I4/mcm BaTe2(112) on Fd-3m ZnAl2O4(111) was studied in ML-r²SCAN+rVV10 (remark: this method failed a lab check), where its work of separation equals 2.0 J/m².
Within ML-r²SCAN+rVV10, Ta2GaC(0001) (P63/mmc) on top of BaSnO3(100) (Pm-3m) (remark: this method failed a lab check) is found to have a work of separation of 3.5 J/m².
Within ML-r²SCAN+rVV10, TiW(100) (Fd-3m) [bcc (100)] on top of Cu(100) (Fm-3m), fit 4 (remark: this method failed a lab check) is found to have a work of separation of 3.6 J/m².
Fm-3m CsF(100) on P4mm BaTiO3(100) was studied in ML-r²SCAN+rVV10 (remark: this method failed a lab check), where its work of separation equals 1.7 J/m².
Within ML-r²SCAN+rVV10, In(101) (I4/mmm) on top of Ti2N(210) (P42/mnm) (remark: this method failed a lab check) is found to have a work of separation of 2.5 J/m².
Within ML-r²SCAN+rVV10, Fd-3m CoCr2O4(100) on F-43m GaSb(111)A (remark: this method failed a lab check) is found to have a work of separation of 1.6 J/m².
Within ML-r²SCAN+rVV10, F-43m ZnTe(100) on F-43m GaAs(100), fit 2 (remark: this method failed a lab check) is found to have a work of separation of 1.9 J/m².
Within ML-r²SCAN+rVV10, Cs2S3(110) (Cmc21) on top of In4Se3(010) (Pnnm) (remark: this method failed a lab check) is found to have a work of separation of 0.3 J/m².
Within ML-r²SCAN+rVV10, GeF2(101) (P212121) on top of LaSeF(0001) (P63/mmc), fit 4 (remark: this method failed a lab check) is found to have a work of separation of 0.9 J/m².
Ni3Se2(10-11) (R32) on top of CoCr2O4(100) (Fd-3m) was studied in ML-r²SCAN+rVV10 (remark: this method failed a lab check), where its work of separation equals 1.3 J/m².
TaC(100) (Fm-3m) on top of SrAu2O4(112) (I41/a) was studied in ML-r²SCAN+rVV10 (remark: this method failed a lab check), where its work of separation equals 3.2 J/m².
LiPb(01-12) (R-3m) on top of LaCu2(10-10) (P6/mmm) was studied in ML-r²SCAN+rVV10 (remark: this method failed a lab check), where its work of separation equals 1.9 J/m².
NbSb2(001) (C2/m) on top of 4H SiC(0001)B, fit 2 was studied in ML-r²SCAN+rVV10 (remark: this method failed a lab check), where its work of separation equals 3.5 J/m².
Pm-3m MgAu(110) on P63/mmc SrIn2P2(0001) was studied in ML-r²SCAN+rVV10 (remark: this method failed a lab check), where its work of separation equals 1.7 J/m².
Within ML-r²SCAN+rVV10, BaTiO3(110) (P4mm) on top of InSb(100) (F-43m) (remark: this method failed a lab check) is found to have a work of separation of 0.6 J/m².
ZnGa2S4(100) (I-4) on top of Ca3VN3(100) (Cmcm) was studied in ML-r²SCAN+rVV10 (remark: this method failed a lab check), where its work of separation equals 0.8 J/m².